# Neural-network predictions for known or invented materials (not first-principles results)

[ML-r²SCAN+rVV10] R-3 MgTiO3(0001) on Pbam PbZrO3(001): interface dipole (ID) = -0.72 eV
[ML-r²SCAN+rVV10] orthorhombic Y₃Ge₄ (001) on cubic BaSnO₃ (100): interface dipole (ID) = -0.49 eV
[ML-r²SCAN+rVV10] cubic AlP (111)A on orthorhombic PbBr₂ (001): interface dipole (ID) = 0.34 eV
[ML-r²SCAN+rVV10] trigonal SrMg₂Bi₂ (101̄1) on cubic CuI (110): interface dipole (ID) = -0.68 eV
[ML-r²SCAN+rVV10] orthorhombic Sb₂S₃ (100) on rhombohedral AlF₃ (101̄4): interface dipole (ID) = -1.96 eV
[ML-r²SCAN+rVV10] P63/mmc Zr(10-11) on C2/m As2Te3(201): interface dipole (ID) = -0.71 eV
[ML-r²SCAN+rVV10] orthorhombic AlGaN₂ (010) [wurtzite (10-10)] on tetragonal InGaAs₂ (100) [zincblende (110)]: interface dipole (ID) = -0.14 eV
[ML-r²SCAN+rVV10] monoclinic AlNbO₄ (001) on cubic InP (110): interface dipole (ID) = -0.29 eV
[ML-r²SCAN+rVV10] hexagonal BN (0001) on chalcopyrite CuBS₂ (110): interface dipole (ID) = -0.08 eV
[ML-r²SCAN+rVV10] P-31c Ti6O(0001) on Fd-3m Ge(100): interface dipole (ID) = 0.19 eV
[ML-r²SCAN+rVV10] hexagonal InN (112̄0) on PbFCl-type NdOCl (001): interface dipole (ID) = -0.15 eV
[ML-r²SCAN+rVV10] hexagonal CdS (0001)A on trigonal MgBe₂N₂ (0001), lattice match 4: interface dipole (ID) = 0.37 eV